{"formula": "MnRuRh4", "sg": "R3m", "case": "(10-14) surface plane", "xc": "ML-DFT (r2SCAN)", "work function Φ [eV]": 4.78}
{"formula": "a-B65N35 (ρ = 2.280 g/cm³)", "xc": "ML-r2SCAN+rVV10", "remark": "a learned potential made the glass", "formation energy [eV per atom]": -0.52}